Estimates, from a fitted model

Columns: ML-estimated highest zone-centre phonon frequency [meV]; ML-estimated volume per atom [Å³ per atom]; ML-estimated thermal conductivity κ [W/(m K)]; ML-estimated Debye characteristic temperature [kelvin]; ML-estimated volume modulus [gigapascals]
Eu6HgCl3F11: 46 17.1 1.5 247 60
K₂LaZrBrO₄: 86 19.5 1.7 308 55
AgSeCN: 270 21 1.0 132 16.5
Ba₃(PSe₄)₂: 56 29 0.9 190 31.7
MnPbO₄: 87 11.3 5.4 402 173
CIAs: 170 31 3.9 128 10.3
B₀.₀₁₂Al₀.₁₀₈Ga₀.₃₈In₀.₅P [F4̄3m]: 57 23 7.4 358 79
SmCuO₃: 74 11.3 4.2 431 164
Zn₂B₂O₅ [P1̄]: 170 10.6 5.0 462 95
Ag2NaYF6: 61 14.2 0.8 270 57
Sr₃Nb₈As₂₄: 36 19.5 3.9 359 110
LaCa₅O₁₂: 99 13.6 2.4 456 94
Co₀.₃Ag₀.₇Br: 24 25 0.49 138 29.2
SiC0.99N0.01: 110 10.3 220 1100 218
CuRhSe₆F₂: 46 20 1.1 210 42.4
Ni6Ge1.56As1.44: 37 12.2 19 336 163